# Neural-network predictions for real and hypothetical materials (not simulated directly)

Cr3O2F5 (Immm); ML-r²SCAN+U; rigidity modulus: 54 GPa
ZnB4Ir3W3 (R3m); ML-r²SCAN; rigidity modulus: 131 GPa